Please note that all values here are machine-learned estimates of the indicated method's results, not actual calculations or measurements. Some random noise has been added.

[surrogate r2SCAN meta-GGA] The segregation energy per atom (most stable interface position minus a position inside the semiconductor) for one vanadium atom in an interstitial position at the plane of contact between Tl and Si (100) (remark: an idealized interface) is about -1.1 eV.
The table lists the surrogate r2SCAN meta-GGA energy of segregation (dopant at the optimal interface site minus dopant in the semiconductor) for the amorphous SiO$_{2}$/Ge (100) interface with interstitial Li (remark: an idealized interface; a learned potential made the glass) as -2.9 eV.
The surrogate r2SCAN meta-GGA data give the dopant segregation energy (positive if the dopant prefers the semiconductor interior to every interface site) for Sn at a site normally held by Si at the junction of Ru and SiGe (110) (remark: an idealized interface) as 0.03 eV.
Next is the Ga_Si substitutional defect at the buried interface of HfSi (FeB type)-covered SiGe (100) (remark: an idealized interface), where surrogate r2SCAN meta-GGA puts the segregation energy (best interface site versus semiconductor bulk, negative values favour pile-up) at -0.42 eV.
Our surrogate r2SCAN meta-GGA estimate of the dopant segregation energy (best interface site relative to the semiconductor interior, negative if the interface is preferred) for an extra Au atom between lattice sites at the buried interface of Cr$_{3}$Ge-covered SiGe (100) (remark: an idealized interface) is about -2.9 eV.
Applied to the C_i defect at the plane of contact between W$_{5}$Si$_{3}$ and Si (111) (remark: an idealized interface), surrogate r2SCAN meta-GGA gives the best-site segregation energy (interface minus semiconductor interior) as -1.8 eV.
The surrogate r2SCAN meta-GGA functional places the interfacial segregation energy for a single Se atom replacing Si at the Si$_{3}$Ge (001) face beneath a layer of amorphous Sc$_{2}$O$_{3}$ (remark: an idealized interface; a learned potential made the glass) at about -1.44 eV.
Note that the surrogate r2SCAN meta-GGA best-site segregation energy (interface minus semiconductor interior) for substitutional Sb on the Si site at the interface that Si (100) forms with Pd$_{2}$B (relaxed from COD 1511294) (remark: an idealized interface) is -1.1 eV.
Checked the surrogate r2SCAN meta-GGA segregation energy per atom (most stable interface position minus a position inside the semiconductor) for one B atom in place of a host Si atom at the interface of Mg$_{2}$La (relaxed from COD 2206344) on Si (111) (remark: an idealized interface) and got -0.4 eV.
With exchange and correlation described by surrogate r2SCAN meta-GGA, the bulk-to-interface segregation energy for the Ga_Si substitutional defect at the amorphous SiO$_{2}$/Si (100) interface (remark: an idealized interface; a learned potential made the glass) is about 0.0 eV.
For an interface between amorphous La$_{2}$O$_{3}$ and Si (100) containing the Sc_i defect (remark: an idealized interface; a learned potential made the glass), we find the surrogate r2SCAN meta-GGA interfacial dopant segregation energy to be about -0.9 eV.
The surrogate r2SCAN meta-GGA functional places the best-site segregation energy (interface minus semiconductor interior) for the V$_{3}$Si (A15)/Si (110) interface with an extra Hf atom between lattice sites (remark: an idealized interface) at -2.5 eV.
For Os on Si (100) with the Cu_i defect at the interface (remark: an idealized interface), surrogate r2SCAN meta-GGA gives the segregation energy (energy change on moving the dopant from inside the semiconductor to its most stable interface site) as about -1.9 eV.
Q: What is the surrogate r2SCAN meta-GGA interface segregation energy (lowest-energy interface site minus semiconductor bulk site) for the B_i defect at the PdSi/Si (110) interface (remark: an idealized interface)? A: -3.1 eV.
For the amorphous Si$_{0.9}$Ge$_{0.1}$O$_{2}$/Si (100) interface with one S atom in an interstitial position (remark: an idealized interface; a learned potential made the glass), the surrogate r2SCAN meta-GGA best-site segregation energy (interface minus semiconductor interior) is -1.7 eV.
If you need the bulk-to-interface segregation energy for an extra Pd atom between lattice sites at the buried interface of YPt$_{3}$-covered Ge (100) (remark: an idealized interface), surrogate r2SCAN meta-GGA gives -1.1 eV.
The dopant segregation energy (positive if the dopant prefers the semiconductor interior to every interface site) for one Mg atom in place of a host Si atom at the amorphous Ga$_{0.9}$Al$_{0.1}$O$_{1.5}$/Si (100) interface (remark: an idealized interface; a learned potential made the glass), according to surrogate r2SCAN meta-GGA, is about -0.4 eV.
